Surrogate-model predictions

At the surrogate HSE06 level, a substitutional gallium impurity at the zinc site next to a vacancy on the zinc sublattice in zinc-blende ZnS shows a binding energy of the complex for Ga_Zn^• + V_Zn′′ ⇌ (Ga_Zn-V_Zn)′ (isolated defects minus complex) of 1.01 eV.
At the ML-estimated HSE06 level, a fluorine interstitial defect next to a lithium interstitial defect in Si shows a binding energy of the complex for neutral pair from neutral constituents (isolated defects minus complex) of 1.57 eV.
According to ML-predicted HSE06, a substitutional calcium impurity at the indium site next to a nitrogen interstitial defect in bixbyite In2O3 (Ia-3, No. 206) has a binding energy of the complex for Ca_In′ + N_i^• ⇌ (Ca_In-N_i)^× (isolated defects minus complex) of 0.94 eV.
At the ML-estimated HSE06 level, a substitutional carbon impurity at the oxygen site next to a substitutional antimony impurity at the titanium site in anatase TiO2 (I41/amd, No. 141) shows a binding energy of the complex for Fermi level at the conduction band minimum (isolated defects minus complex) of 0.67 eV.